Approximate values from a learned model for real and hypothetical materials:

ML-r²SCAN+U run on ZrGe3O8 (space group Cmmm), neutral O vacancy, O-rich finished: formation energy = 4.95 eV
ML-DFT (r2SCAN) run on ZrSc3B2 (space group P6/mmm), (21-31) surface finished: surface energy = 1.59 J/m²
an ML model of a dielectric-dependent hybrid + spin-orbit coupling run on interface of β-AlInxGa1−xO3 (x = 0.5) with β-AlxIn1−xGaO3 (x = 0.5) grown on β-Al1.5In0.5O3(001) (remark: this method failed a lab check) finished: hole barrier from the first layer into the second = -0.23 eV
ML-DFT (r2SCAN) run on ZrLaGa (space group I4/mmm) finished: bulk modulus = 64 GPa
ML-DFT (r2SCAN) run on AcRh6Sn4 (space group P-6m2) finished: bulk modulus = 155 GPa
ML-r²SCAN+rVV10 run on LiReO2F4 (2 0 1) surface (space group P-421m) finished: ionization energy = 8.96 eV
ML-DFT (r2SCAN) run on B in Ir at 500 K finished: free energy of segregation to grain boundaries = -1.69 eV
ML-DFT (r2SCAN) run on NiRh2Si3 (space group P4/mmm) finished: phonon-limited resistivity at 300 K = 18.2 μΩ cm
ML-r²SCAN+rVV10 run on glassy Se-Sb-In (20 at.% Sb and 8 at.% In, balance Se) (remark: a learned potential made the glass) finished: formation energy = -0.16 eV/atom
ML-DFT (r2SCAN) run on glassy HfSiCaON (16.8 at.% Hf, 11.6 at.% Si, 11.6 at.% Ca, 43.2 at.% O and 16.8 at.% N) (remark: a learned potential made the glass) finished: static dielectric constant = 14.3
ML-DFT (r2SCAN) run on Cs2NaLaF6 (space group Fm-3m) finished: hole mass = 7.3 m_e
ML-hybrid DFT (HSE06) run on glassy S-Si-Ga-As-Se (26 at.% Si, 16 at.% Ga, 15 at.% As and 9 at.% Se, balance S) (remark: a learned potential made the glass) finished: estimated gap without tail states = 2.42 eV
ML-r²SCAN+rVV10 run on glassy Se-Sb-Ga (28 at.% Sb and 24 at.% Ga, balance Se) (remark: a learned potential made the glass) finished: density = 5.19 g/cm³
ML-r²SCAN+rVV10 run on NaSb2Te2 (space group Immm) finished: shear modulus = 16.7 GPa
ML-DFT (r2SCAN) run on ScPt3/GaSb(001) Schottky junction finished: interface energy = 0.48 J/m²
ML-DFT (r2SCAN) run on Pd (palladium) (space group Fm-3m), isolated Ti impurity finished: heat of solution from its element = -3.23 eV
ML-r²SCAN with HSE06 band edges run on Hf5Ge3 on O-terminated diamond(001) (remark: this method failed a lab check) finished: electron barrier = 2.96 eV
ML-DFT (r2SCAN) run on In in Al at 750 K finished: free energy of segregation to grain boundaries = -0.50 eV
ML-hybrid DFT (HSE06) run on LiNpO2(SeO3) (space group P21/c) finished: estimated band gap = 3.89 eV
ML-r²SCAN with HSE06's shift run on amorphous B90La10 oxide (remark: a learned potential made the glass; this method failed a lab check) finished: estimated Tauc gap = 6.99 eV
ML-r²SCAN+rVV10 run on bilayer BaAsSe3 (remark: this method failed a lab check) finished: work of separation = 0.283 J/m²
ML-DFT (r2SCAN) run on ZrN/Si(110) Schottky junction, with Ga segregation finished: interface energy = 1.52 J/m²
ML-r²SCAN+rVV10 with HSE06 band edges run on P4/mmm NbRu(111) on a Fm-3m SrO(100) substrate (remark: this method failed a lab check) finished: electron barrier = 0.78 eV
ML-r²SCAN+rVV10 run on Y35Bi3Sb29P7 (space group I-4m2) finished: formation energy = -1.36 eV per atom
ML-DFT (r2SCAN) run on glassy germanium strontium oxide (Ge0.91Sr0.09O1.91) (remark: a learned potential made the glass) finished: estimated gap with tail states = 3.49 eV
ML-r²SCAN+rVV10 with HSE06 band edges run on R-3m PtCoO2(11-20) on P4/nmm SnO(001) (remark: this method failed a lab check) finished: electron barrier = -0.18 eV
ML-DFT (r2SCAN) run on NiZrCuZn (space group F-43m), neutral Ni vacancy, Ni-rich finished: formation energy = 1.10 eV
ML-HSE06 + spin-orbit coupling run on interface of Hg0.4375Zn0.0625Cd0.5Te with InSb grown on In0.25Al0.75Sb(001) (remark: this method failed a lab check) finished: electron barrier from the first layer into the second = 0.09 eV
ML-DFT (r2SCAN) run on Th5Al (space group P21/c) finished: bulk modulus = 57 GPa
ML-r²SCAN+rVV10 with HSE06 band edges run on P6/mmm YSi2(11-20) on a Pmn21 Cu2HgSiSe4(010) substrate (remark: this method failed a lab check) finished: electron barrier = 0.01 eV
ML-r²SCAN with hybrid band edges run on Hf0.7Sb0.3O2.15/4H-SiC heterojunction (remark: a learned potential made the glass; this method failed a lab check) finished: electron barrier = 0.25 eV
an ML model of a dielectric-dependent hybrid + spin-orbit coupling run on SrHf0.75Sn0.25O3/Ba0.5Pb0.5HfO3 on SrZr0.75Ti0.25O3(001) (remark: this method failed a lab check) finished: electron barrier from the first layer into the second = -1.52 eV